Crystal, Space group, System, Functional, Remark, Charge-state transition level (0/+) referenced to the VBM [eV]
monoclinic GaAsO4, P2_1/c, Cl_O center, ML-r2SCAN with HSE06 band edges, further charges may be stable, 3.4
monoclinic Sr3Al2P4, C2/c, Ti_Al center, ML-DD-RSH-CAM, further charges may be stable, 0.9